Calculated results with some random noise added

Task: estimate the approximate HSE06 result for Na on Cd's site next to P on Te's site in zinc-blende CdTe [F-43m].
Answer: binding energy E_b (Na_Cd^-1 + P_Te^-1 ⇌ (Na_Cd–P_Te)^-2, positive if bound) -0.53 eV